{"compound": "crystalline NbTiN2/a-SiO2 interface", "method": "ML-r²SCAN", "remark": "a learned potential made the glass", "work of adhesion Wad for rigid separation [J/m²]": 0.8}
{"compound": "Ba2GeS3F2", "space_group": "Pnma", "system": "(011) surface, from the bulk band edges", "method": "ML-r²SCAN", "VBM depth below vacuum [eV]": 5.2}
{"compound": "BaSi2O5", "space_group": "#62", "system": "C substituting for O (CO)", "method": "ML-r²SCAN with HSE06 band edges", "remark": "further charges may be stable", "acceptor ionization energy (0/-) [eV]": 3.6}
{"compound": "Rb2Ni3Ge2WF16", "space_group": "#2", "method": "ML-r²SCAN+U+rVV10", "mh* [m_e]": 19}
{"compound": "monolayer BiOCl on graphite", "method": "ML-r²SCAN+rVV10 with HSE06 band edges", "remark": "this method failed a lab check", "barrier height ΦBn [eV]": 0.0}
{"compound": "PbS2", "space_group": "#3", "system": "Pb antisite on the S site (PbS)", "method": "ML-DD-RSH-CAM", "remark": "further charges may be stable", "acceptor ionization energy (0/-) [eV]": 0.8}
{"compound": "AgLi2KO2", "space_group": "#58", "method": "ML-r²SCAN", "conduction-band effective mass [m_e]": 1.0}
{"compound": "tetragonal CuBSe2(101) with a rhombohedral MgCO3(10-14) overlayer", "method": "ML-r²SCAN+rVV10 with HSE06 band edges", "valence-band offset (MgCO3 minus CuBSe2) [eV]": -4.1}